Output of a DFT surrogate for known or invented materials.

Sc(0001) on Al2O3(11−20) (corundum structure) by ML-r2SCAN+rVV10 with HSE06 band edges → n-SBH 2.6 eV
La₃Ti gate on a-ZrO₂, interfacial oxygen 7 nm⁻² by ML-r2SCAN meta-GGA (remark: a learned potential made the glass; this method failed a lab check) → effective work function of the metal on the dielectric 3.5 eV
Sc2Ni3Be (R-3m) by ML-r2SCAN meta-GGA → formation energy from the elements -0.5 eV atom⁻¹
Mn4Sb3N (Fm-3m) by ML-r2SCAN meta-GGA → estimated bandgap energy 0.0 eV
Mo₃Sb₆O₁₁ (P3̄m1) by ML-r2SCAN+U → bulk modulus B 81 GPa
Ga4TiO8 (C2/m), interstitial H by an ML model of the study of a defect (r2SCAN, against HSE06's band edges) (remark: further charges may be stable) → defect formation energy for a midgap Fermi level, minimized over the allowed atomic chemical potentials -0.5 eV
Co(101̄0)/single-layer HfSe₂ junction by ML-r2SCAN+rVV10 → unrelaxed W_sep 1.1 J m⁻²
orthorhombic BaCu₂Se₂(101) on tetragonal BaSe₃(100) by ML-r2SCAN+rVV10 with HSE06 band edges → valence band offset of BaCu₂Se₂ with respect to BaSe₃ 0.8 eV